Surrogate-model predictions

{"formula": "hexagonal WN (0001)/tetragonal Ni₃P (110) junction", "xc": "estimated r²SCAN+rVV10", "work per unit area to separate the interface into two free surfaces [J/m²]": 4.34}
{"formula": "hexagonal NbSe₂ (0001)/hexagonal NiSb (10-10) junction", "xc": "estimated r²SCAN+rVV10", "work per unit area to separate the interface into two free surfaces [J/m²]": 0.53}
{"formula": "TaN (10-10) [P-6m2]/cubic PtIn₂ (111) junction", "xc": "estimated r²SCAN+rVV10", "work per unit area to separate the interface into two free surfaces [J/m²]": 1.02}
{"formula": "tetragonal Ta₃B₂ (100)/hexagonal MoP (10-10) junction", "xc": "estimated r²SCAN+rVV10", "work per unit area to separate the interface into two free surfaces [J/m²]": 4.31}
{"formula": "Fd-3m LaRh2(111) on Pm-3m TiIr3(110)", "xc": "estimated r²SCAN+rVV10", "work per unit area to separate the interface into two free surfaces [J/m²]": 3.72}
{"formula": "tetragonal ZrAl₃ (001)/cubic Pd₁₃Te₃ (100) junction", "xc": "estimated r²SCAN+rVV10", "work per unit area to separate the interface into two free surfaces [J/m²]": 4.36}
{"formula": "cubic Al (100)/tetragonal Hf₃Si₂ (100) junction", "xc": "estimated r²SCAN+rVV10", "work per unit area to separate the interface into two free surfaces [J/m²]": 3.16}
{"formula": "P21/c MoO2(10-1) on R-3 ZnPdF6(0001)", "xc": "estimated r²SCAN+rVV10", "remark": "this method failed a lab check: work of separation", "work per unit area to separate the interface into two free surfaces [J/m²]": 1.01}
{"formula": "rhombohedral Sb (0001)/hexagonal NbN (10-11) junction", "xc": "estimated r²SCAN+rVV10", "work per unit area to separate the interface into two free surfaces [J/m²]": 2.28}
{"formula": "tetragonal Mn₂Au (001)/hexagonal TaSi₂ (10-11) junction", "xc": "estimated r²SCAN+rVV10", "work per unit area to separate the interface into two free surfaces [J/m²]": 3.6}
{"formula": "Cmcm ScGe2(010) on Fm-3m Pb(110)", "xc": "estimated r²SCAN+rVV10", "work per unit area to separate the interface into two free surfaces [J/m²]": 1.26}
{"formula": "cubic Cu₃Au (100)/cubic Th₃Sb₄ (110) junction", "xc": "estimated r²SCAN+rVV10", "remark": "this method failed a lab check: work of separation", "work per unit area to separate the interface into two free surfaces [J/m²]": 2.35}
{"formula": "Pm-3m LaMg(100) on Pm-3m NdCd(110)", "xc": "estimated r²SCAN+rVV10", "work per unit area to separate the interface into two free surfaces [J/m²]": 1.7}
{"formula": "I-42d AgGaS2(110) on Pnma NdRhO3(100)", "xc": "estimated r²SCAN+rVV10", "work per unit area to separate the interface into two free surfaces [J/m²]": 1.37}
{"formula": "Im-3m Fe(110) on I41/amd CaCrO4(110)", "xc": "estimated r²SCAN+rVV10", "remark": "this method failed a lab check: work of separation", "work per unit area to separate the interface into two free surfaces [J/m²]": 1.67}
{"formula": "TiSi₂ (010) [Fddd]/orthorhombic SiS₂ (110) junction", "xc": "estimated r²SCAN+rVV10", "remark": "this method failed a lab check: work of separation", "work per unit area to separate the interface into two free surfaces [J/m²]": 0.5}
{"formula": "cubic Ta₃Al₂C (110)/tetragonal AlInP₂ (112) [zincblende (110)] junction", "xc": "estimated r²SCAN+rVV10", "remark": "this method failed a lab check: work of separation", "work per unit area to separate the interface into two free surfaces [J/m²]": 2.3}
{"formula": "P-3m1 TiS2(0001) on P63mc InN(10-10)", "xc": "estimated r²SCAN+rVV10", "work per unit area to separate the interface into two free surfaces [J/m²]": 0.77}
{"formula": "hexagonal Zr₅Ge₃ (0001)/hexagonal BaAgP (0001) junction", "xc": "estimated r²SCAN+rVV10", "remark": "this method failed a lab check: work of separation", "work per unit area to separate the interface into two free surfaces [J/m²]": 1.93}
{"formula": "hexagonal GaN (0001)B/hexagonal ZnO (0001)A junction", "xc": "estimated r²SCAN+rVV10", "work per unit area to separate the interface into two free surfaces [J/m²]": 5.1}
{"formula": "tetragonal RuO₂ (100)/cubic YAg (110) junction", "xc": "estimated r²SCAN+rVV10", "work per unit area to separate the interface into two free surfaces [J/m²]": 3.7}
{"formula": "cubic Mo₃Si (100)/hexagonal SrIn₂P₂ (0001) junction", "xc": "estimated r²SCAN+rVV10", "remark": "this method failed a lab check: work of separation", "work per unit area to separate the interface into two free surfaces [J/m²]": 2.84}
{"formula": "P-3m1 Ta2C(0001) on P-3m1 La2O2Se(0001)", "xc": "estimated r²SCAN+rVV10", "remark": "this method failed a lab check: work of separation", "work per unit area to separate the interface into two free surfaces [J/m²]": 1.72}
{"formula": "cubic CuS₂ (100)/cubic Pt (111) junction", "xc": "estimated r²SCAN+rVV10", "work per unit area to separate the interface into two free surfaces [J/m²]": 1.97}
{"formula": "P42/mnm CrO2(100) on Pm-3n Nb3Ge(110)", "xc": "estimated r²SCAN+rVV10", "work per unit area to separate the interface into two free surfaces [J/m²]": 4.2}
{"formula": "cubic NbIr₃ (110)/monoclinic Bi₂In₄S₉ (001) junction", "xc": "estimated r²SCAN+rVV10", "remark": "this method failed a lab check: work of separation", "work per unit area to separate the interface into two free surfaces [J/m²]": 2.82}
{"formula": "cubic CdS (100)/tetragonal ZnIn₂Se₄ (100) junction", "xc": "estimated r²SCAN+rVV10", "work per unit area to separate the interface into two free surfaces [J/m²]": 0.99}
{"formula": "cubic K (100)/tetragonal Mo₂B (001) junction", "xc": "estimated r²SCAN+rVV10", "work per unit area to separate the interface into two free surfaces [J/m²]": 1.28}
{"formula": "hexagonal ZrTe (10-11)/orthorhombic Sr₂Si (100) junction", "xc": "estimated r²SCAN+rVV10", "remark": "this method failed a lab check: work of separation", "work per unit area to separate the interface into two free surfaces [J/m²]": 1.09}
{"formula": "orthorhombic SrRuO₃ (010)/hexagonal Zr₅Al₃C (10-10) junction", "xc": "estimated r²SCAN+rVV10", "work per unit area to separate the interface into two free surfaces [J/m²]": 4.39}
{"formula": "cubic LaPd₃ (100)/orthorhombic ZrSi (010) junction", "xc": "estimated r²SCAN+rVV10", "work per unit area to separate the interface into two free surfaces [J/m²]": 3.74}
{"formula": "hexagonal MgB₂ (10-11)/cubic Al (110) junction", "xc": "estimated r²SCAN+rVV10", "work per unit area to separate the interface into two free surfaces [J/m²]": 1.85}